Estimates, from a fitted model

For each compound: ML-estimated average atomic volume [Å³]; ML-estimated thermal conductivity κ [W/(cm K)]
LaFeGa3 = 18.69 0.073
GeS3O8 = 14.94 0.0278
NaF0.4H0.6 = 13.60 0.0451
LiNbB2O6 = 9.74 0.057
Li2H12O5NCl3 = 10.30 0.0108
NaGaMo2O8 = 14.33 0.0246
Mg5Al2 = 21.2 0.60
LiCeP2Se6 = 24.8 0.0119
CuSiS3 [Pmma, orthorhombic] = 20.4 0.0233
LiAgH6IBr3O2 = 17.39 0.0056
Cd3Te2Cl2 [I2_13, cubic] = 28.6 0.0056
Cu0.19Fe0.81SeS3 = 22.4 0.0280
Rb2CuSi4O10 = 15.08 0.0273
K3Fe(OH)6 = 11.51 0.0187
KCaCrO4 = 15.28 0.0243
ordered CuGa0.5Al0.5Se2 = 21.7 0.0299
FeZr = 16.30 0.459
Al2TeH2SO9 = 10.79 0.0188
NaLiSi2H4S7 = 19.32 0.0131
GdTe2I2 = 37.9 0.0079
Li2Nb2CrF15 = 12.92 0.0145
Mn2RuO4 = 11.39 0.0413
ErH12S2NO12 = 9.57 0.0097
Cs2CrH8Br5O4 [C2/c, monoclinic] = 19.17 0.0082